Surrogate-model predictions

- film of Mo(110) on MoSi$_{2}$(101): estimated r2SCAN+rVV10 work of separation 4.36 J/m²